Properties predicted by machine learning for real and hypothetical materials (not first-principles results)

the interface of Pb<sub>0.5</sub>Ba<sub>0.5</sub>ZrO<sub>3</sub> with BaSnO<sub>3</sub> (substrate: BaSnO<sub>3</sub>(001)) was studied in an ML model of a dielectric-dependent hybrid + SOC (remark: this method failed a lab check), where its valence-band offset (Ba<sub>0.5</sub>Pb<sub>0.5</sub>ZrO<sub>3</sub> minus BaSnO<sub>3</sub>) equals 1.0 eV.
the interface of β-Ga<sub>0.75</sub>Al<sub>1.25</sub>O<sub>3</sub> with β-Ga<sub>0.5</sub>Al<sub>1.5</sub>O<sub>3</sub> (substrate: β-Ga<sub>2</sub>O<sub>3</sub>(010)) was studied in an ML model of a dielectric-dependent hybrid + SOC (remark: this method failed a lab check), where its valence-band offset (β-Al<sub>1.25</sub>Ga<sub>0.75</sub>O<sub>3</sub> minus β-Al<sub>1.5</sub>Ga<sub>0.5</sub>O<sub>3</sub>) equals 0.1 eV.
the interface of LaScO<sub>3</sub> with Ba<sub>0.5</sub>Sr<sub>0.5</sub>Zr<sub>0.25</sub>Sn<sub>0.75</sub>O<sub>3</sub> (substrate: CaZr<sub>0.5</sub>Hf<sub>0.5</sub>O<sub>3</sub>(001)) was studied in an ML model of a dielectric-dependent hybrid + SOC (remark: this method failed a lab check), where its valence-band offset (LaScO<sub>3</sub> minus Ba<sub>0.5</sub>Sr<sub>0.5</sub>Zr<sub>0.25</sub>Sn<sub>0.75</sub>O<sub>3</sub>) equals 0.7 eV.
Within an ML model of a dielectric-dependent hybrid + SOC, the interface of BaTiO<sub>3</sub> with NaSbO<sub>3</sub> (substrate: SrTiO<sub>3</sub>(001)) (remark: this method failed a lab check) is found to have a valence-band offset (BaTiO<sub>3</sub> minus NaSbO<sub>3</sub>) of 1.1 eV.
Within an ML model of a dielectric-dependent hybrid + SOC, the interface of LaIn<sub>0.25</sub>Sc<sub>0.75</sub>O<sub>3</sub> with Pb<sub>0.5</sub>Ba<sub>0.5</sub>TiO<sub>3</sub> (substrate: Ba<sub>0.5</sub>Sr<sub>0.5</sub>HfO<sub>3</sub>(001)) (remark: this method failed a lab check) is found to have a valence-band offset (LaSc<sub>0.75</sub>In<sub>0.25</sub>O<sub>3</sub> minus Ba<sub>0.5</sub>Pb<sub>0.5</sub>TiO<sub>3</sub>) of -0.8 eV.
the interface of LaSc<sub>0.5</sub>Al<sub>0.5</sub>O<sub>3</sub> with BiGa<sub>0.25</sub>Al<sub>0.75</sub>O<sub>3</sub> (substrate: SrHf<sub>0.5</sub>Sn<sub>0.5</sub>O<sub>3</sub>(001)) was studied in an ML model of a dielectric-dependent hybrid + SOC (remark: this method failed a lab check), where its valence-band offset (LaAl<sub>0.5</sub>Sc<sub>0.5</sub>O<sub>3</sub> minus BiAl<sub>0.75</sub>Ga<sub>0.25</sub>O<sub>3</sub>) equals -0.7 eV.
the interface of Pb<sub>0.5</sub>Sr<sub>0.5</sub>SnO<sub>3</sub> with Ag<sub>0.5</sub>K<sub>0.5</sub>TaO<sub>3</sub> (substrate: SrTiO<sub>3</sub>(001)) was studied in an ML model of a dielectric-dependent hybrid + SOC (remark: this method failed a lab check), where its valence-band offset (Sr<sub>0.5</sub>Pb<sub>0.5</sub>SnO<sub>3</sub> minus K<sub>0.5</sub>Ag<sub>0.5</sub>TaO<sub>3</sub>) equals 0.5 eV.
Within an ML model of a dielectric-dependent hybrid + SOC, the interface of β-AlGaO<sub>3</sub> with β-Ga<sub>0.5</sub>Al<sub>1.5</sub>O<sub>3</sub> (substrate: β-Al<sub>0.25</sub>In<sub>0.25</sub>Ga<sub>1.5</sub>O<sub>3</sub>(010)) (remark: this method failed a lab check) is found to have a valence-band offset (β-AlGaO<sub>3</sub> minus β-Al<sub>1.5</sub>Ga<sub>0.5</sub>O<sub>3</sub>) of 0.1 eV.
the interface of PbTi<sub>0.25</sub>Sn<sub>0.75</sub>O<sub>3</sub> with CaTi<sub>0.5</sub>Zr<sub>0.5</sub>O<sub>3</sub> (substrate: LaGaO<sub>3</sub>(001)) was studied in an ML model of a dielectric-dependent hybrid + SOC (remark: this method failed a lab check), where its valence-band offset (PbSn<sub>0.75</sub>Ti<sub>0.25</sub>O<sub>3</sub> minus CaZr<sub>0.5</sub>Ti<sub>0.5</sub>O<sub>3</sub>) equals 1.0 eV.
the interface of Ba<sub>0.5</sub>Pb<sub>0.5</sub>Sn<sub>0.5</sub>Ti<sub>0.5</sub>O<sub>3</sub> with LaLu<sub>0.5</sub>Sc<sub>0.5</sub>O<sub>3</sub> (substrate: PrScO<sub>3</sub>(001)) was studied in an ML model of a dielectric-dependent hybrid + SOC (remark: this method failed a lab check), where its valence-band offset (Ba<sub>0.5</sub>Pb<sub>0.5</sub>Sn<sub>0.5</sub>Ti<sub>0.5</sub>O<sub>3</sub> minus LaSc<sub>0.5</sub>Lu<sub>0.5</sub>O<sub>3</sub>) equals 0.0 eV.
Within an ML model of a dielectric-dependent hybrid + SOC, the interface of PbHfO<sub>3</sub> with YInO<sub>3</sub> (substrate: Ba<sub>0.5</sub>Pb<sub>0.5</sub>GeO<sub>3</sub>(001)) (remark: this method failed a lab check) is found to have a valence-band offset (PbHfO<sub>3</sub> minus YInO<sub>3</sub>) of 0.7 eV.
Within an ML model of a dielectric-dependent hybrid + SOC, the interface of Ca<sub>0.5</sub>Sr<sub>0.5</sub>TiO<sub>3</sub> with LaGaO<sub>3</sub> (substrate: LaAlO<sub>3</sub>(001)) (remark: this method failed a lab check) is found to have a valence-band offset (Sr<sub>0.5</sub>Ca<sub>0.5</sub>TiO<sub>3</sub> minus LaGaO<sub>3</sub>) of 0.2 eV.
the interface of Ba<sub>0.5</sub>Sr<sub>0.5</sub>Hf<sub>0.75</sub>Ti<sub>0.25</sub>O<sub>3</sub> with KSb<sub>0.5</sub>Ta<sub>0.5</sub>O<sub>3</sub> (substrate: SrTiO<sub>3</sub>(001)) was studied in an ML model of a dielectric-dependent hybrid + SOC (remark: this method failed a lab check), where its valence-band offset (Ba<sub>0.5</sub>Sr<sub>0.5</sub>Hf<sub>0.75</sub>Ti<sub>0.25</sub>O<sub>3</sub> minus KTa<sub>0.5</sub>Sb<sub>0.5</sub>O<sub>3</sub>) equals 0.5 eV.
Within an ML model of a dielectric-dependent hybrid + SOC, the interface of BaGe<sub>0.5</sub>Sn<sub>0.5</sub>O<sub>3</sub> with PbTi<sub>0.5</sub>Hf<sub>0.5</sub>O<sub>3</sub> (substrate: SrTiO<sub>3</sub>(001)) (remark: this method failed a lab check) is found to have a valence-band offset (BaSn<sub>0.5</sub>Ge<sub>0.5</sub>O<sub>3</sub> minus PbHf<sub>0.5</sub>Ti<sub>0.5</sub>O<sub>3</sub>) of -1.3 eV.
the interface of β-Ga<sub>1.75</sub>Al<sub>0.25</sub>O<sub>3</sub> with β-Ga<sub>1.5</sub>In<sub>0.5</sub>O<sub>3</sub> (substrate: β-Ga<sub>2</sub>O<sub>3</sub>(010)) was studied in an ML model of a dielectric-dependent hybrid + SOC (remark: this method failed a lab check), where its valence-band offset (β-Al<sub>0.25</sub>Ga<sub>1.75</sub>O<sub>3</sub> minus β-In<sub>0.5</sub>Ga<sub>1.5</sub>O<sub>3</sub>) equals 0.0 eV.
Within an ML model of a dielectric-dependent hybrid + SOC, KNbO3/AgNbO3 on KNb0.5Sb0.5O3(001) (remark: this method failed a lab check) is found to have a valence-band offset (KNbO<sub>3</sub> minus AgNbO<sub>3</sub>) of -0.7 eV.
Within an ML model of a dielectric-dependent hybrid + SOC, PbZrO3/Ba0.5Sr0.5Zr0.25Sn0.75O3 on Sr0.5Pb0.5ZrO3(001) (remark: this method failed a lab check) is found to have a valence-band offset (PbZrO<sub>3</sub> minus Ba<sub>0.5</sub>Sr<sub>0.5</sub>Zr<sub>0.25</sub>Sn<sub>0.75</sub>O<sub>3</sub>) of 1.3 eV.
Within an ML model of a dielectric-dependent hybrid + SOC, the interface of β-Ga<sub>1.5</sub>Al<sub>0.5</sub>O<sub>3</sub> with β-Ga<sub>0.75</sub>Al<sub>1.25</sub>O<sub>3</sub> (substrate: β-Al<sub>0.75</sub>Ga<sub>1.25</sub>O<sub>3</sub>(010)) (remark: this method failed a lab check) is found to have a valence-band offset (β-Al<sub>0.5</sub>Ga<sub>1.5</sub>O<sub>3</sub> minus β-Al<sub>1.25</sub>Ga<sub>0.75</sub>O<sub>3</sub>) of 0.1 eV.
the interface of LaScO<sub>3</sub> with NaNbO<sub>3</sub> (substrate: Ba<sub>0.5</sub>Pb<sub>0.5</sub>Zr<sub>0.5</sub>Ge<sub>0.5</sub>O<sub>3</sub>(001)) was studied in an ML model of a dielectric-dependent hybrid + SOC (remark: this method failed a lab check), where its valence-band offset (LaScO<sub>3</sub> minus NaNbO<sub>3</sub>) equals -0.2 eV.
BiGaO3/PbZr0.75Ti0.25O3 on Ba0.5Pb0.5SnO3(001) was studied in an ML model of a dielectric-dependent hybrid + SOC (remark: this method failed a lab check), where its valence-band offset (BiGaO<sub>3</sub> minus PbZr<sub>0.75</sub>Ti<sub>0.25</sub>O<sub>3</sub>) equals 0.0 eV.
Within an ML model of a dielectric-dependent hybrid + SOC, the interface of BaGe<sub>0.5</sub>Ti<sub>0.5</sub>O<sub>3</sub> with Pb<sub>0.5</sub>Ba<sub>0.5</sub>SnO<sub>3</sub> (substrate: KTaO<sub>3</sub>(001)) (remark: this method failed a lab check) is found to have a valence-band offset (BaTi<sub>0.5</sub>Ge<sub>0.5</sub>O<sub>3</sub> minus Ba<sub>0.5</sub>Pb<sub>0.5</sub>SnO<sub>3</sub>) of 0.0 eV.
Within an ML model of a dielectric-dependent hybrid + SOC, the interface of β-Ga<sub>2</sub>O<sub>3</sub> with β-In<sub>0.5</sub>Al<sub>1.5</sub>O<sub>3</sub> (substrate: β-Ga<sub>2</sub>O<sub>3</sub>(001)) (remark: this method failed a lab check) is found to have a valence-band offset (β-Ga<sub>2</sub>O<sub>3</sub> minus β-Al<sub>1.5</sub>In<sub>0.5</sub>O<sub>3</sub>) of 0.3 eV.
Within an ML model of a dielectric-dependent hybrid + SOC, the interface of PbSn<sub>0.75</sub>Zr<sub>0.25</sub>O<sub>3</sub> with PbTi<sub>0.5</sub>Zr<sub>0.5</sub>O<sub>3</sub> (substrate: KNbO<sub>3</sub>(001)) (remark: this method failed a lab check) is found to have a valence-band offset (PbZr<sub>0.25</sub>Sn<sub>0.75</sub>O<sub>3</sub> minus PbZr<sub>0.5</sub>Ti<sub>0.5</sub>O<sub>3</sub>) of -0.4 eV.
the interface of La<sub>0.5</sub>Bi<sub>0.5</sub>Al<sub>0.75</sub>Sc<sub>0.25</sub>O<sub>3</sub> with PbGe<sub>0.75</sub>Zr<sub>0.25</sub>O<sub>3</sub> (substrate: CaSnO<sub>3</sub>(001)) was studied in an ML model of a dielectric-dependent hybrid + SOC (remark: this method failed a lab check), where its valence-band offset (La<sub>0.5</sub>Bi<sub>0.5</sub>Al<sub>0.75</sub>Sc<sub>0.25</sub>O<sub>3</sub> minus PbZr<sub>0.25</sub>Ge<sub>0.75</sub>O<sub>3</sub>) equals -0.5 eV.
Within an ML model of a dielectric-dependent hybrid + SOC, the interface of β-Al<sub>0.25</sub>In<sub>0.5</sub>Ga<sub>1.25</sub>O<sub>3</sub> with β-In<sub>0.5</sub>Al<sub>1.5</sub>O<sub>3</sub> (substrate: β-Ga<sub>2</sub>O<sub>3</sub>(010)) (remark: this method failed a lab check) is found to have a valence-band offset (β-Al<sub>0.25</sub>In<sub>0.5</sub>Ga<sub>1.25</sub>O<sub>3</sub> minus β-Al<sub>1.5</sub>In<sub>0.5</sub>O<sub>3</sub>) of 0.4 eV.
Within an ML model of a dielectric-dependent hybrid + SOC, the interface of Y<sub>0.5</sub>La<sub>0.5</sub>GaO<sub>3</sub> with Ag<sub>0.5</sub>Na<sub>0.5</sub>SbO<sub>3</sub> (substrate: SrTiO<sub>3</sub>(001)) (remark: this method failed a lab check) is found to have a valence-band offset (La<sub>0.5</sub>Y<sub>0.5</sub>GaO<sub>3</sub> minus Na<sub>0.5</sub>Ag<sub>0.5</sub>SbO<sub>3</sub>) of -0.8 eV.
the interface of β-AlGa<sub>0.5</sub>In<sub>0.5</sub>O<sub>3</sub> with β-Ga<sub>0.5</sub>Al<sub>1.5</sub>O<sub>3</sub> (substrate: β-In<sub>0.25</sub>Ga<sub>1.75</sub>O<sub>3</sub>(010)) was studied in an ML model of a dielectric-dependent hybrid + SOC (remark: this method failed a lab check), where its valence-band offset (β-AlIn<sub>0.5</sub>Ga<sub>0.5</sub>O<sub>3</sub> minus β-Al<sub>1.5</sub>Ga<sub>0.5</sub>O<sub>3</sub>) equals 0.1 eV.
Sr0.5Ca0.5Zr0.25Ti0.75O3/PbTi0.25Ge0.75O3 on SrTiO3(001) was studied in an ML model of a dielectric-dependent hybrid + SOC (remark: this method failed a lab check), where its valence-band offset (Sr<sub>0.5</sub>Ca<sub>0.5</sub>Zr<sub>0.25</sub>Ti<sub>0.75</sub>O<sub>3</sub> minus PbTi<sub>0.25</sub>Ge<sub>0.75</sub>O<sub>3</sub>) equals -1.1 eV.
the interface of BiSc<sub>0.25</sub>Al<sub>0.75</sub>O<sub>3</sub> with CaZrO<sub>3</sub> (substrate: KTa<sub>0.5</sub>Nb<sub>0.5</sub>O<sub>3</sub>(001)) was studied in an ML model of a dielectric-dependent hybrid + SOC (remark: this method failed a lab check), where its valence-band offset (BiAl<sub>0.75</sub>Sc<sub>0.25</sub>O<sub>3</sub> minus CaZrO<sub>3</sub>) equals 1.0 eV.
Ca0.5Pb0.5HfO3/Ba0.5Pb0.5HfO3 on GdScO3(001) was studied in an ML model of a dielectric-dependent hybrid + SOC (remark: this method failed a lab check), where its valence-band offset (Ca<sub>0.5</sub>Pb<sub>0.5</sub>HfO<sub>3</sub> minus Ba<sub>0.5</sub>Pb<sub>0.5</sub>HfO<sub>3</sub>) equals 0.6 eV.
Within an ML model of a dielectric-dependent hybrid + SOC, La0.5Y0.5ScO3/CaSnO3 on GdScO3(001) (remark: this method failed a lab check) is found to have a valence-band offset (La<sub>0.5</sub>Y<sub>0.5</sub>ScO<sub>3</sub> minus CaSnO<sub>3</sub>) of 0.9 eV.
the interface of β-Ga<sub>0.75</sub>Al<sub>1.25</sub>O<sub>3</sub> with β-In<sub>2</sub>O<sub>3</sub> (substrate: β-Al<sub>0.75</sub>Ga<sub>1.25</sub>O<sub>3</sub>(010)) was studied in an ML model of a dielectric-dependent hybrid + SOC (remark: this method failed a lab check), where its valence-band offset (β-Al<sub>1.25</sub>Ga<sub>0.75</sub>O<sub>3</sub> minus β-In<sub>2</sub>O<sub>3</sub>) equals -0.3 eV.